Q: What does ML-r²SCAN give for amorphous Al57Mg32Ta11 oxynitride with 50% N (remark: a learned potential made the glass)?
A: The static dielectric constant ε0 is 12.

Q: What does ML-r2SCAN+rVV10 with HSE06 band edges give for ZrNCl monolayer in contact with CoSi2(110) (remark: this method failed a lab check)?
A: The n-type barrier height is 0.3 eV.

Q: What does ML-r2SCAN+U give for MnNH·NH3 [#14]?
A: The predicted bandgap energy is 2.1 eV.

Q: What does ML-r2SCAN+rVV10 with HSE06 band edges give for monoclinic BiVO4(010) on LaN(100)?
A: The band offset VBM(BiVO4) − VBM(LaN) is -2.3 eV.

Q: What does ML-r2SCAN+rVV10 with HSE06 band edges give for WP2(010)/KYS2(10-14) (remark: this method failed a lab check)?
A: The n-type barrier height is 1.6 eV.

Task: estimate the ML-r²SCAN result for CaF6KRh [#74].
Answer: mh* 5 m₀

Task: estimate the ML-r²SCAN result for a stack with Mo oxide between amorphous SiO2 and amorphous HfO2 (remark: a learned potential made the glass; this method failed a lab check; the HfO2 is largely crystalline).
Answer: Vth change -0.25 V

Task: estimate the ML-r2SCAN+rVV10 result for amorphous Al58Hf17Ta16Pt9 oxide (remark: a learned potential made the glass).
Answer: per-atom formation energy -3.1 eV atom⁻¹

Task: estimate the ML-r2SCAN+rVV10 result for a-C0.52Ta0.48 (2.555 g/cc) (remark: a learned potential made the glass).
Answer: per-atom formation energy -0.1 eV atom⁻¹

Task: estimate the ML-r2SCAN+rVV10 result for Al2O5SnZn [#76].
Answer: mh* 2.7 m₀

Task: estimate the ML-r2SCAN with HSE06's shift result for a-Se0.5P0.23Sn0.16Te0.11 (remark: a learned potential made the glass; this method failed a lab check).
Answer: predicted Eg (Tauc) 1.2 eV

Task: estimate the ML-HSE result for Al8Tl7InO24 [R3c].
Answer: predicted bandgap energy 2.2 eV

Task: estimate the ML-r²SCAN result for largely disordered HfLa on top of amorphous Al2O3, with 7 O/nm² at the interface (remark: a learned potential made the glass).
Answer: unrelaxed Wad 2.9 J m-2

Task: estimate the ML-r²SCAN result for MoIr3 on In2AsP(110).
Answer: interfacial energy 1.2 J m-2

Q: What does ML-r2SCAN+rVV10 give for PuOsPb2I3Cl9 [Cc]?
A: The predicted bandgap energy is 0.4 eV.

Task: estimate the ML-HSE result for CrDyO4 [#88] (remark: 4f levels left out).
Answer: predicted bandgap energy 2.1 eV